Compound	Space group	Case	Functional	Remark	Result
rhombohedral MoS$_{2}$(0001) contacted by Dy(10$\bar{1}$1)	-	-	ML-r2SCAN+rVV10 with HSE06 band edges	this method failed a lab check; 4f levels left out	E$_{c}$ − E$_{F}$ at the interface 0.54 eV
hexagonal RbSe$_{3}$TaO$_{9}$	No. 188	neutral vacancy on the Se sublattice, at the Se-rich extreme	ML-r²SCAN	-	formation enthalpy 4.29 eV
trigonal Os$_{2}$Mo$_{2}$Y$_{2}$SrS$_{12}$	No. 163	vacancy on the Os sublattice	ML-HSE	further charges may be stable	acceptor ionization energy (0/-) 0.74 eV
cubic Cu$_{16}$Mg$_{6}$Ge$_{7}$	No. 225	-	ML-r2SCAN, quasi-harmonic to first order	-	mean linear thermal expansion coefficient at 300 K from r2SCAN 17.9 ppm/°C
trigonal strontium metaantimonate (SrSb$_{2}$O$_{6}$)	No. 162	temperature: 300	ML-r²SCAN	-	average lattice thermal conductivity κ$_{L}$ at 300 K without isotope scattering (Boltzmann transport equation, r2SCAN) 10.8 W/m-K
orthorhombic Al$_{2}$Fe$_{4}$GeSi	No. 69	-	ML-r²SCAN	-	shear modulus G 95 GPa
PtIr/SiO$_{2}$ stack	-	-	ML-r²SCAN	a learned potential made the glass	rigid work of separation 0.39 J/m2
CoTe6O13	P-1	-	ML-r2SCAN+U	without LO-TO splitting	highest phonon wavenumber at q = 0 (without LO–TO splitting) 786 cm^-1
β-(Al$_{x}$Ga$_{1-x}$)$_{2}$O$_{3}$ (x = 0.625)–β-(Al$_{x}$Ga$_{1-x}$)$_{2}$O$_{3}$ (x = 0.375) heterointerface, strained to β-AlIn$_{0.5}$Ga$_{0.5}$O$_{3}$ (010)	-	-	an ML model of a dielectric-dependent hybrid + spin-orbit coupling	this method failed a lab check	VBO (first layer relative to the second layer) -0.10 eV
triclinic Bi$_{2}$ScGdO$_{6}$	No. 1	-	ML-HSE	-	predicted band-gap energy 3.72 eV
monoclinic Ba$_{3}$Ni$_{5}$B$_{8}$Os$_{6}$O$_{38}$	No. 12	-	ML-r2SCAN+U	-	electron band mass 6.6 mₑ
MoSi$_{2}$(110)/1L phosphorene	-	-	ML-r2SCAN+rVV10 with HSE06 band edges	this method failed a lab check	E$_{c}$ − E$_{F}$ at the interface 0.50 eV
Se2Pd3Zn	P4/mmm	(101) surface	ML-r²SCAN	-	work function φ 5.00 eV
Y3ONTe2	Pnma	-	ML-HSE	-	ε$_{s}$ 17.1
CdS(000$\bar{1}$) with a V$_{3}$B$_{2}$ overlayer	-	-	ML-r²SCAN	-	interface energy E$_{int}$ 0.77 J/m2
BaCu$_{2}$Se$_{2}$(100) contacted by TiW(100) [bcc (100)]	-	-	ML-r2SCAN+rVV10 with HSE06 band edges	this method failed a lab check	E$_{c}$ − E$_{F}$ at the interface 0.72 eV